Estimates, from a fitted model

For each compound: ML-estimated fundamental gap [eV]; ML-estimated shear modulus μ [GPa]; ML-estimated thermal conductivity [W/(m K)]; ML-estimated hardness [GPa]
In3C4.8Si1.2N11 [P4bm, tetragonal] = 3.62, 23.3, 4.27, 4.75
CsAgC2N2 = 4.38, 5.9, 1.08, 1.42
CoP0.8F0.2S = 0.68, 91, 7.6, 10.3
KSnPSe5 = 1.91, 9.6, 0.81, 1.29
KAlAgS3 = 2.79, 12.4, 0.75, 1.37
Zn0.93Cu0.07Te = 1.92, 21.7, 4.51, 1.47
Tl4Pb0.9Sn0.1Te3 = 0.21, 15.9, 0.498, 1.06
AgSnIrS4 = 1.13, 29.8, 1.81, 3.26
LaOBi0.98Ga0.02Se2 = 0.72, 26.8, 1.37, 1.81
Sr3Tb2P4S16 = 3.16, 18.4, 1.00, 2.45
GaAs0.88Bi0.12 = 0.71, 41.7, 7.2, 5.4
BaSrO3 = 3.88, 34.9, 1.35, 3.64
Bi2S1.85Te1.15 [R-3m, rhombohedral] = 0.29, 20.3, 0.94, 0.96
Zn6S4.5Se0.5Cl2 = 2.82, 22.6, 1.91, 1.82
BeZn2CdSiS6 = 3.61, 30.3, 1.84, 4.02
Se0.9S0.1 = 1.96, 9.6, 1.08, 0.66
CsHf2O4 [Fd-3m] = 4.37, 58, 4.75, 9.4
Sr1.8Pr0.2FeSbO6 = 2.30, 74, 3.42, 9.1
Sr6Lu2Ti4O17 = 3.52, 91, 2.80, 9.2
ZnSeSO = 2.43, 16.8, 1.90, 2.43
OH5N2SnCl3 = 3.84, 8.5, 1.07, 0.75
AgAlNb2S6 = 1.15, 35.3, 1.41, 3.94
Cr2Fe2Se3O12 = 2.11, 37.0, 3.10, 5.6
Li2CdGeTe4 [Pc, monoclinic] = 1.14, 10.7, 1.71, 1.64